Surrogate-model predictions for known or invented materials (not simulated directly).

| Compound | Symmetry | Theory | Estimated optical absorption onset relative to Eg [eV] |
|---|---|---|---|
| Li2Mn3AgO8 | C2/m | ML-r2SCAN+U shifted to the HSE06 gap | 0.37 |
| Y3Cd2Po3I7 | Pmmn | ML-r2SCAN+rVV10 shifted to the HSE06 gap | 0.45 |
| Sr4BiPO | P21 | ML-r2SCAN+rVV10 shifted to the HSE06 gap | 0.09 |
| IrSe2F | P3m1 | ML-r2SCAN+rVV10 shifted to the HSE06 gap | 0.40 |
| KRbMnBeF6 | Cm | ML-r2SCAN+U shifted to the HSE06 gap | 1.60 |
| GdInCl3 | C2/m | ML-r2SCAN+rVV10 shifted to the HSE06 gap | 0.18 |
| Fr3NaRe6(CN)6S8 | Pmna | ML-r2SCAN shifted to the HSE06 gap | 0.09 |
| Ba8Y4CuW3O24 | I4/mmm | ML-r2SCAN shifted to the HSE06 gap | 0.99 |
| Na2RaSnS4 | I-42m | ML-r2SCAN+rVV10 shifted to the HSE06 gap | 0.19 |
| ZnScF5 | C2/c | ML-r2SCAN shifted to the HSE06 gap | 0.43 |
| KVO(PO4) (potassium vanadyl phosphate) | P2_12_12_1 | ML-r2SCAN+U shifted to the HSE06 gap | 0.10 |
| KRb6Al2TlI6Cl8 | R-3 | ML-r2SCAN shifted to the HSE06 gap + spin-orbit coupling | 0.05 |
| Li3CrRhF9 | Cm | ML-r2SCAN+U shifted to the HSE06 gap | 0.13 |
| Cs6KRbZn4Br16 | P21/c | ML-r2SCAN+U+rVV10 shifted to the HSE06 gap | 0.09 |
| LiTlF4 | I4_1/a | ML-r2SCAN shifted to the HSE06 gap | 0.16 |
| Tl2Ag2HgF6 | C2/m | ML-r2SCAN+rVV10 shifted to the HSE06 gap | 0.34 |